| crystal | space group | functional | estimated band gap [eV] |
|---|---|---|---|
| monoclinic Rb23Tl(CN2)12 | Cm, monoclinic | ML-HSE06 | 3.75 |